Estimated by a model fitted to DFT

hexagonal La2O3 [P-3m1], Si_La-H_i by estimated HSE06 hybrid DFT -> binding energy (positive if they attract) (between neutral defects) 4.11 eV
GaN, C_i-Na_i by surrogate HSE06 hybrid DFT -> binding energy (positive if they attract) (C_i(0) + Na_i(+1) → C_i–Na_i(+1)) 0.49 eV
beta-Si3N4 [P63/m], Ca on Si's site next to I on N's site by estimated HSE06 hybrid DFT -> binding energy (positive if they attract) (Ca_Si(-2) + I_N(0) → Ca_Si–I_N(-2)) 1.09 eV
Ge, Ni diffusing interstitially, charge state +1 by ML-r2SCAN meta-GGA -> migration barrier 0.1 eV
ZnSe, H_i-K_i by ML-predicted HSE06 hybrid DFT (remark: shallow levels aren't counted) -> transition level above valence band (+2/0) 1.24 eV
Si, Cl_i-K_i by ML-predicted HSE06 hybrid DFT -> binding energy (positive if they attract) (Fermi level at mid-gap) -0.02 eV
cuprite Cu2O, Mn diffusing interstitially, charge state +1 by surrogate r2SCAN meta-GGA -> migration barrier 0.52 eV
bixbyite In2O3, W_In-Cl_i by ML-HSE06 hybrid DFT (remark: shallow levels aren't counted) -> transition level above valence band (+3/+2) 2.38 eV